Machine-learning estimates, not calculations

compound  space group  system  theory  remark  result
silicon  -  nearest-neighbor pair of a Mn atom at an interstitial site and a Fe_i interstitial  ML-HSE06  -  binding energy (positive if they attract) (Fe_i(+1) + Mn_i(+1) → Fe_i–Mn_i(+2)) 0.24 eV
monoclinic HfO2  P21/c  Li atom occupying a Hf site next to a Mn atom at an interstitial site  surrogate HSE06  -  stabilization energy of the pair in Li_Hf(-1) + Mn_i(+4) → Li_Hf–Mn_i(+3) 3.26 eV
tetragonal GeO2  -  nearest-neighbour configuration of Li occupying one Ge site and a single O vacancy  estimated HSE06  -  E_B (neutral) 5.73 eV
SiC  P63mc  Ca hopping via vacancies, 4H, on Si's site, paired with a vacancy of Si, charge 0  estimated HSE06  -  hopping barrier for long-range diffusion 5.54 eV
monoclinic ZrO2  -  La_Zr-V_Zr complex  ML-HSE06  -  binding energy of the pair in charge state 0 1.32 eV
germanium  -  complex of interstitial Mn and interstitial Ni  estimated HSE06  -  binding energy for all-neutral constituents 0.34 eV
hafnon, HfSiO4  -  W_Hf-Hf_i complex  ML-estimated HSE06  shallow levels aren't counted  transition level for -2/-3 relative to the VBM 6.41 eV
rock-salt MgO  -  C_O-Li_i complex  ML-estimated HSE06  -  energy gain upon C_O(-1) + Li_i(+1) → C_O–Li_i(0) 0.94 eV